Surrogate-model predictions

1. Pnnm Pd₂B(101) on a Pnma LaGaO₃(100) substrate: surrogate r²SCAN+rVV10 (remark: this method failed a lab check: work of separation) work of separation 1.24 J/m2